{"compound": "CaNi3FeAl", "space_group": "P2/m", "method": "ML-r2SCAN", "Young's modulus [GPa]": 153}
{"compound": "Ba3Ag2Ge4", "space_group": "C2/m", "method": "ML-r2SCAN", "Young's modulus [GPa]": 67}
{"compound": "Ti3IrSe6", "space_group": "R-3", "method": "ML-r2SCAN", "Young's modulus [GPa]": 125}
{"compound": "Y2RhPt3B4", "space_group": "P-4m2", "method": "ML-r2SCAN", "Young's modulus [GPa]": 216}